Estimates, from a fitted model

Table. ML-estimated hardness [GPa].
AuGa4: 2.52
Ga4Hf3: 5.8
B4MoRu2: 14.6
NbN0.147O0.833: 13.2
K9Ru3Se6TbTe6: 1.49
Cu2Ge2Hf: 3.73
C2Hf: 17.9
As4La (P6_3/mmc): 3.44
PtSb0.342In0.228Bi1.35: 4.01
Cu0.05As1.9Te2.5Se0.4: 1.20
Ge3O4: 5.5
Lu2Pt3: 6.2
Ge3NdOs: 3.89
AgAsSe3Zn: 1.68
Al2Co3GeO4F11: 6.0
Ga2O9Y4: 9.0